Surrogate-model predictions for known or invented materials (not calculations)

[ML-r2SCAN meta-GGA] Zr3Pt2Au3 (P-62m): formation energy from the elements = -0.9 eV per atom
[ML-r²SCAN on a learned potential's paths] ZnAg2SiSe2S2 (C2), interstitial silver (Ag_i) diffusion, ion charge: 1, path: the easiest: E_m = 0.1 eV
[ML-r2SCAN meta-GGA] BaMg2Se3 (barium magnesium selenide) (C2/m), (001) slab: E_vac − E_VBM = 3.9 eV
[ML-r2SCAN meta-GGA] FeCd2P2O8(001) surface (P-1), from the bulk band edges: E_vac − E_VBM = 5.5 eV
[an ML model of the study of adsorption in HSE06 (starting from r²SCAN's structures)] BaCN2 (barium carbodiimide) (Cmce), (010) slab: HSE06 ΔE_ads(O) = 2.2 eV
[ML-r2SCAN meta-GGA] a-B32.6Sr9.2O58.2 (remark: a learned potential made the glass): dielectric constant κ (static) = 6.4
[ML-r2SCAN meta-GGA] Te in Al at 550 K: GB segregation free energy = -1.1 eV
[ML-HSE06 hybrid DFT] Y2ZnMnO6 (yttrium zinc manganese oxide) (P21/c), (10-1) slab, from the bulk band edges: E_vac − E_VBM = 7.0 eV
[ML-r²SCAN+U] VYS2O8 (P2/c): bulk modulus K = 79 GPa
[ML-r2SCAN meta-GGA] YAl3(BO3)4 (yttrium aluminium borate) (R32), (11-20) slab, from the bulk band edges: E_vac − E_VBM = 7.7 eV
[ML-r2SCAN meta-GGA] α-elemental tantalum, dilute V impurity: solution energy E_sol (elemental solute reference) = 0.3 eV
[ML-HSE06 + spin-orbit coupling] CdS0.8125Se0.1875–GaAs0.625Sb0.375 heterointerface, pseudomorphic on In0.6875Al0.3125As(001) (remark: this method failed a lab check): VBO (CdS0.8125Se0.1875 − GaAs0.625Sb0.375) = -1.6 eV